Estimates, from a fitted model

For each compound: ML-estimated index of refraction; ML-estimated Young modulus [GPa]
Lu2RhFeO6 is 2.52, 197
K2Cd(GeO3)2 is 1.69, 76
BaNiAs2O7 is 1.79, 88
SrDy2Al2Se7 is 2.56, 62
NdFeSbO is 4.19, 106
RbLuTiO4 is 1.96, 123
Ba2Mn3OF14 is 1.60, 52
Be3In2Si6O18 is 1.62, 189
Na3Si2NiClO6 is 1.57, 73
K3CsFeBr6 is 1.66, 18.0
Pb0.516Zn0.398Sr0.068Ba0.017F2 is 1.69, 61
Er2GeO5 (space group P21/c) is 1.88, 144
ScV2H4NO7 is 1.89, 68
KLuS1.6Se0.4 is 2.22, 75
F2Fe2O3Se is 1.87, 88
PdH8N2Cl6 (space group Fm-3m) is 1.78, 20.3
TlBr0.95Cl0.05 is 2.38, 23.2
NiPCoHO5 (space group P-1) is 1.77, 123
RbDyO0.1S1.9 is 2.19, 73
KTiNO is 2.26, 105
NaBe4Sb0.95Os0.05O7 is 1.75, 232
NdPbNO2 is 2.74, 120
MnHoSbO is 3.04, 85
K2PdBr3.28Cl0.72 is 1.77, 18.2